Machine-learning estimates, not calculations

- 4H-silicon carbide in P63mc, #186, pair made of a chlorine-on-carbon substitution and an indium-on-silicon substitution: ML-HSE association energy for Cl_C⁺³ + In_Si⁻¹ ⇌ (Cl_C–In_Si)⁺² (positive means attraction) 1.97 eV
- monoclinic HfO2 in P21/c, P on O's site next to interstitial vanadium (V, which isn't a vacancy): ML-predicted HSE (remark: shallow levels aren't counted) (+8/+6) defect level above the top of the valence band 1.39 eV